Properties predicted by machine learning for possibly hypothetical materials.

compound; symmetry; functional; surface energy [J/m2]
Ta4CoN2 (130); Cmcm; ML-r²SCAN; 2.1